Calculated results with some random noise added

1. 4H-SiC, 1NN complex of O substituting for C with B on the Si sublattice: approximate HSE06 energy of the +1/0 transition below the conduction band bottom -0.01 eV
2. Ge-I, Ga replacing a Ge atom paired with a missing Ge atom: approximate HSE06 depth of the 0/-1 level below the CBM 0.87 eV
3. wurtzite GaN, 1NN complex of P occupying one N site with the N monovacancy: approximate HSE06 transition level below conduction band (0/-1) 0.56 eV
4. h-BN in P63/mmc, complex of the B-on-N substitution and Al occupying one B site at nearest-neighbour separation: approximate HSE06 (remark: Al_B–B_N(+4) may not be converged; Al_B–B_N(+3) may not be converged) +4/+3 transition level relative to the CBM (downward) 5.6 eV
5. hafnon, HfSiO4, vacant Hf site as a nearest neighbour of one F atom in place of a host O atom: approximate HSE06 (remark: the host may rearrange around F_O–v_Hf(+2); a lower state of F_O–v_Hf(+2) may be missing; the host may rearrange around F_O–v_Hf(+1)) transition level below conduction band (+2/+1) 6.1 eV
6. β-Ga2O3, F on O's site next to N on O's site: approximate HSE06 transition level below conduction band (+1/0) 2.97 eV
7. 2H-AlN, Mg at a site normally held by Al directly beside S at a site normally held by N: approximate HSE06 (remark: at or just beyond a band edge in HSE06) ε(0/-1) measured down from the conduction band edge -0.49 eV
8. polar orthorhombic HfO2 in Pca21, substitutional Ta on the Hf site with H at an interstitial site as its nearest neighbour: approximate HSE06 (remark: some electrons of Ta_Hf–H_i(-5) may be the host's own; some electrons of Ta_Hf–H_i(-6) may be the host's own; Ta_Hf–H_i(-6) may not be converged) depth of the -5/-6 level below the CBM 0.24 eV
9. Hf0.5Zr0.5O2 in hafnia's polar orthorhombic form, with Hf and Zr in alternate (001) planes, extra, interstitial O atom: approximate HSE06 distance of the 0/-2 level below the conduction band 3.51 eV
10. zinc-blende GaAs in F-43m, gallium on the arsenic site next to substitutional indium on the gallium sublattice: approximate HSE06 depth of the -1/-2 level below the CBM 0.67 eV
11. bixbyite In2O3 in Ia-3, nearest-neighbor pair of a missing oxygen atom and nitrogen at an oxygen site: approximate HSE06 (remark: the host may rearrange around N_O–v_O(+6); N_O–v_O(+6) may not be converged; the host may rearrange around N_O–v_O(+4)) +6/+4 level below the conduction band minimum 1.97 eV
12. MgO in Fm-3m, Al replacing a Mg atom paired with a Sc_Mg substitution: approximate HSE06 E_C − ε(+2/+1) 0.84 eV
13. alpha-Al2O3, substitutional Y on the Al site next to N on the O sublattice: approximate HSE06 transition level below conduction band (+1/0) 6.68 eV